Estimates, from a fitted model

For each compound: ML-estimated atomic volume [Å³]; ML-estimated thermal conductivity [W/m·K]; ML-estimated temperature of fusion [kelvin]
K2Na3ScO4 15.79 2.34 1303
SmCuF3 13.47 1.46 1258
W3S9N 22.2 5.2 927
KAu6H4O2F6 14.25 0.90 569
Cs6La3AgGe4Se16 33.0 0.430 1169
Cs2Hg2PdCl8 29.7 0.449 626
rhombohedral Cd41Co8 (R-3) 19.87 23.1 737
Eu0.82Ba0.18O 17.65 1.80 2211
EuTbF6 12.99 2.39 1398
SmBa2Ag5S6 23.3 0.472 1385
triclinic AlCdAs2H15O15 (P-1) 9.35 1.24 596
La0.3Ce0.7N 16.78 4.26 2276
Rb8Cu3P4N2O12F4 17.39 0.96 957
MgPBiO5 12.64 2.16 1346
In13Au3 24.4 37.1 480
orthorhombic CrH8C6N3 (P2_12_12_1) 10.25 3.35 525
PbPd(IO3)4 15.76 1.24 743
NaTeCrH3O8 11.79 1.91 679
ReH4C2.7O0.3N2Cl4 15.73 1.83 442
GdMn5AuSn6 19.47 8.0 1193
YAlAu 20.5 15.4 1675
SrLi0.08Mg1.92As2 24.9 4.70 1700
Zr3NbMg2C2 17.49 22.3 1908
LaAlAsO 19.89 4.86 1848